Estimates for ideal, clean interfaces

Task: estimate the ML-r2SCAN+rVV10 result for monoclinic Pt5Se4(001) covered by cubic ScPt(110).
Answer: ideal work of separation 2.4 J/m²

Q: What does ML-r2SCAN+rVV10 give for tetragonal hafnium oxide (100) covered by δ-Ni2Si(001) (remark: this method failed a lab check: work of separation)?
A: The ideal work of separation is 2.47 J/m².

Task: estimate the ML-r2SCAN+rVV10 result for rhombohedral NaErS2(10-14) covered by half-Heusler yttrium platinum antimonide (110).
Answer: ideal work of separation 0.88 J/m²

Q: What does ML-r2SCAN+rVV10 give for tetragonal lead chlorofluoride (001) covered by orthorhombic Na2PtO2(010)?
A: The ideal work of separation is 0.69 J/m².

Task: estimate the ML-r2SCAN+rVV10 result for bcc niobium(110) covered by hexagonal Sc5Si3(0001).
Answer: ideal work of separation 3.44 J/m²

Q: What does ML-r2SCAN+rVV10 give for rhombohedral TlErS2(0001) covered by hexagonal manganese telluride (0001)?
A: The ideal work of separation is 0.37 J/m².

Task: estimate the ML-r2SCAN+rVV10 result for Cmcm HfGe2(010) on Pa-3 SrN2O6(100) (remark: this method failed a lab check: work of separation).
Answer: ideal work of separation 3.56 J/m²

Task: estimate the ML-r2SCAN+rVV10 result for rhombohedral PdCoO2(0001) covered by trigonal Ti3O(0001).
Answer: ideal work of separation 7.8 J/m²

Q: What does ML-r2SCAN+rVV10 give for Pnma ThSe2(001) on R-3m NaLuS2(0001)?
A: The ideal work of separation is 0.27 J/m².

Task: estimate the ML-r2SCAN+rVV10 result for cubic NiMnSb(110) covered by cubic titanium nitride (100).
Answer: ideal work of separation 1.71 J/m²

Q: What does ML-r2SCAN+rVV10 give for Pcca BiGaO3(001) on P63mc ZnO(10-10)?
A: The ideal work of separation is 1.13 J/m².

Task: estimate the ML-r2SCAN+rVV10 result for I4/mcm W2B(101) on P63/mmc Re(10-10).
Answer: ideal work of separation 6.21 J/m²

Task: estimate the ML-r2SCAN+rVV10 result for perovskite gadolinium orthogallate (110) covered by hexagonal magnesium(0001) (remark: this method failed a lab check: work of separation).
Answer: ideal work of separation 1.19 J/m²

Task: estimate the ML-r2SCAN+rVV10 result for cubic scandium dodecaboride (100) covered by cubic YZn(100).
Answer: ideal work of separation 3.9 J/m²

Q: What does ML-r2SCAN+rVV10 give for cubic zinc sulfide (100) covered by cubic strontium oxide (100)?
A: The ideal work of separation is 1.16 J/m².

Q: What does ML-r2SCAN+rVV10 give for Cmcm ScGe2(010) on Fm-3m LiBr(110) (remark: this method failed a lab check: work of separation)?
A: The ideal work of separation is 0.63 J/m².

Task: estimate the ML-r2SCAN+rVV10 result for Au(001) on TiSi(001) (FeB structure) (remark: this method has passed no lab check, and failed one on pairs that react).
Answer: ideal work of separation 2.73 J/m²

Task: estimate the ML-r2SCAN+rVV10 result for tetragonal Mo5Ge3(110) covered by MAX-phase Zr2InN(0001).
Answer: ideal work of separation 3.81 J/m²

Q: What does ML-r2SCAN+rVV10 give for P6/mmm YCu5(0001) on R-3m Ca2PI(0001) (remark: this method failed a lab check: work of separation)?
A: The ideal work of separation is 0.41 J/m².

Task: estimate the ML-r2SCAN+rVV10 result for Pm-3m AuZn(100) on Fd-3m Pd13Te3(111).
Answer: ideal work of separation 3.48 J/m²

Q: What does ML-r2SCAN+rVV10 give for rhombohedral sodium bifluoride (11-20) covered by WC-type molybdenum phosphide (10-11) (remark: this method failed a lab check: work of separation)?
A: The ideal work of separation is 0.69 J/m².

Q: What does ML-r2SCAN+rVV10 give for P21/m Nb2Se3(10-1) on Pca21 ZrO2(100) (remark: this method failed a lab check: work of separation)?
A: The ideal work of separation is 0.39 J/m².

Q: What does ML-r2SCAN+rVV10 give for cubic copper(I) iodide (110) covered by trigonal titanium diselenide (0001) (remark: this method failed a lab check: work of separation)?
A: The ideal work of separation is 0.2 J/m².

Task: estimate the ML-r2SCAN+rVV10 result for orthorhombic ditungsten carbide (101) covered by orthorhombic V6Si5(011).
Answer: ideal work of separation 4.83 J/m²

Q: What does ML-r2SCAN+rVV10 give for hexagonal LiPd(0001) covered by hexagonal AuSn(10-10)?
A: The ideal work of separation is 2.02 J/m².

Q: What does ML-r2SCAN+rVV10 give for P212121 ZnO2H2(001) on C2/c ZnSiO3(110)?
A: The ideal work of separation is 1.24 J/m².

Task: estimate the ML-r2SCAN+rVV10 result for oP10-CrB4(101) covered by orthorhombic chrome carbide (001).
Answer: ideal work of separation 4.68 J/m²

Q: What does ML-r2SCAN+rVV10 give for fcc copper(111) covered by L21 Co2MnAl(100)?
A: The ideal work of separation is 3.4 J/m².

Q: What does ML-r2SCAN+rVV10 give for α-MoB(001) covered by cubic erbium antimonide (100)?
A: The ideal work of separation is 2.13 J/m².

Q: What does ML-r2SCAN+rVV10 give for tetragonal copper aluminum disulfide (110) covered by rhombohedral sodium lutetium sulfide (10-14)?
A: The ideal work of separation is 0.75 J/m².

Task: estimate the ML-r2SCAN+rVV10 result for rhombohedral alumina(0001) covered by rhombohedral strontium nitride iodide (0001).
Answer: ideal work of separation 0.27 J/m²

Q: What does ML-r2SCAN+rVV10 give for Au(001) on VC(110) (rock salt structure) (remark: this method has passed no lab check, and failed one on pairs that react)?
A: The ideal work of separation is 2.85 J/m².